{"compound": "melt-quenched amorphous Si₁₄Sb₇S₇₉", "method": "ML-r2SCAN+D3", "remark": "a learned potential made the glass", "predicted band gap (tail states excluded) [eV]": 2.22}
{"compound": "melt-quenched amorphous 46Y₂O₃·30P₂O₅·24Ga₂O₃", "method": "ML-HSE06 hybrid DFT", "remark": "a learned potential made the glass", "predicted energy gap including band tails [eV]": 5.40}
{"compound": "amorphous Ge49Ti29La22 oxide", "method": "ML-HSE06 hybrid DFT", "remark": "a learned potential made the glass", "predicted energy gap including band tails [eV]": 4.65}
{"compound": "amorphous Si93La7 oxide", "method": "ML-r2SCAN meta-GGA", "remark": "a learned potential made the glass", "predicted energy gap including band tails [eV]": 4.86}
{"compound": "amorphous Ga61Ta39 oxide", "method": "ML-HSE06 hybrid DFT", "remark": "a learned potential made the glass", "predicted energy gap including band tails [eV]": 4.69}
{"compound": "melt-quenched amorphous 42.9La₂O₃·35.7Y₂O₃·21.4SiO₂", "method": "ML-r2SCAN meta-GGA", "remark": "a learned potential made the glass", "predicted energy gap including band tails [eV]": 4.03}
{"compound": "amorphous Y48Si27Al25 oxide", "method": "ML-r2SCAN meta-GGA", "remark": "a learned potential made the glass", "predicted energy gap including band tails [eV]": 4.48}
{"compound": "melt-quenched amorphous 51.9SiO₂·25.2La₂O₃·17.8Sc₂O₃·5.2Ta₂O₅", "method": "ML-r2SCAN meta-GGA", "remark": "a learned potential made the glass", "predicted energy gap including band tails [eV]": 4.34}
{"compound": "melt-quenched amorphous 51Ta₂O₅·43Al₂O₃·6Y₂O₃", "method": "ML-r2SCAN meta-GGA", "remark": "a learned potential made the glass", "predicted energy gap including band tails [eV]": 3.81}
{"compound": "melt-quenched amorphous Si₂₂As₂₂Te₂₃Se₃₃", "method": "ML-r2SCAN+D3", "remark": "a learned potential made the glass", "predicted band gap (tail states excluded) [eV]": 1.62}
{"compound": "amorphous As26Sb74", "method": "ML-r2SCAN+D3", "remark": "a learned potential made the glass", "predicted band gap (tail states excluded) [eV]": 1.05}
{"compound": "melt-quenched amorphous Ga₆Si₁₃Se₈₁", "method": "ML-HSE06 hybrid DFT", "remark": "a learned potential made the glass", "predicted band gap (tail states excluded) [eV]": 2.26}
{"compound": "melt-quenched amorphous Ge₀.₈₇Y₀.₁₃O₁.₇₃₉N₀.₁₃₁", "method": "ML-HSE06 hybrid DFT", "remark": "a learned potential made the glass", "predicted energy gap including band tails [eV]": 4.15}
{"compound": "amorphous Ga33Hg10Se24Te33", "method": "ML-r2SCAN+D3", "remark": "a learned potential made the glass", "predicted band gap (tail states excluded) [eV]": 1.47}
{"compound": "melt-quenched amorphous Ge₁₈Si₁₈S₆₄", "method": "ML-r2SCAN+D3", "remark": "a learned potential made the glass", "predicted band gap (tail states excluded) [eV]": 2.53}
{"compound": "amorphous Si58Mg35Ta7 oxynitride with 14% N", "method": "ML-r2SCAN meta-GGA", "remark": "a learned potential made the glass", "predicted energy gap including band tails [eV]": 3.53}
{"compound": "melt-quenched amorphous Ga₁₈Ge₃₀Te₁₃Se₃₉", "method": "ML-r2SCAN+D3", "remark": "a learned potential made the glass", "predicted band gap (tail states excluded) [eV]": 1.47}
{"compound": "melt-quenched amorphous Ge₁₉Si₉S₇₂", "method": "ML-r2SCAN+D3", "remark": "a learned potential made the glass", "predicted band gap (tail states excluded) [eV]": 2.51}
{"compound": "melt-quenched amorphous 53.9SiO₂·22.4Al₂O₃·9.2Y₂O₃·14.5TiO₂", "method": "ML-r2SCAN meta-GGA", "remark": "a learned potential made the glass", "predicted energy gap including band tails [eV]": 3.34}
{"compound": "amorphous Ni63Al37 oxide", "method": "ML-HSE06 hybrid DFT", "remark": "a learned potential made the glass", "predicted energy gap including band tails [eV]": 4.25}
{"compound": "melt-quenched amorphous Sr₀.₅₅Si₀.₃₉Y₀.₀₆O₀.₇₅₅N₀.₄₄₃", "method": "ML-HSE06 hybrid DFT", "remark": "a learned potential made the glass", "predicted energy gap including band tails [eV]": 3.22}
{"compound": "amorphous Se68Ta28Al4 oxynitride with 31% N", "method": "ML-r2SCAN meta-GGA", "remark": "a learned potential made the glass", "predicted energy gap including band tails [eV]": 2.19}
{"compound": "melt-quenched amorphous Ge₁₄Se₈₆", "method": "ML-r2SCAN+D3", "remark": "a learned potential made the glass", "predicted band gap (tail states excluded) [eV]": 1.72}
{"compound": "melt-quenched amorphous 58SiO₂·25TiO₂·17MgO", "method": "ML-HSE06 hybrid DFT", "remark": "a learned potential made the glass", "predicted energy gap including band tails [eV]": 4.45}
{"compound": "melt-quenched amorphous Si₀.₈₅Y₀.₁₅O₁.₁₉₄N₀.₄₈₈", "method": "ML-HSE06 hybrid DFT", "remark": "a learned potential made the glass", "predicted energy gap including band tails [eV]": 4.63}
{"compound": "melt-quenched amorphous 78Ta₂O₅·22Y₂O₃", "method": "ML-HSE06 hybrid DFT", "remark": "a learned potential made the glass", "predicted energy gap including band tails [eV]": 4.67}
{"compound": "melt-quenched amorphous Ge₂₂Sb₃₆Te₂₂Se₂₀", "method": "ML-r2SCAN+D3", "remark": "a learned potential made the glass", "predicted band gap (tail states excluded) [eV]": 1.04}
{"compound": "melt-quenched amorphous 81SiO₂·10.1Ta₂O₅·8.9Al₂O₃", "method": "ML-r2SCAN meta-GGA", "remark": "a learned potential made the glass", "predicted energy gap including band tails [eV]": 3.86}
{"compound": "melt-quenched amorphous Sn₃₃As₃₇Te₇Se₂₃", "method": "ML-HSE06 hybrid DFT", "remark": "a learned potential made the glass", "predicted band gap (tail states excluded) [eV]": 1.45}
{"compound": "melt-quenched amorphous 77SiO₂·23ZrO₂", "method": "ML-r2SCAN meta-GGA", "remark": "a learned potential made the glass", "predicted energy gap including band tails [eV]": 4.45}
{"compound": "melt-quenched amorphous 34.2Al₂O₃·55MgO·10.7SiO₂", "method": "ML-HSE06 hybrid DFT", "remark": "a learned potential made the glass", "predicted energy gap including band tails [eV]": 4.90}
{"compound": "melt-quenched amorphous Ge₂₁Sb₁₅Te₂₅Se₃₉", "method": "ML-HSE06 hybrid DFT", "remark": "a learned potential made the glass", "predicted band gap (tail states excluded) [eV]": 1.72}